crystal & method & remark & ε(0) \\
\hline
amorphous Ga$_{0.58}$In$_{0.42}$O$_{1.5}$ & ML-r2SCAN & a learned potential made the glass & 13.5 \\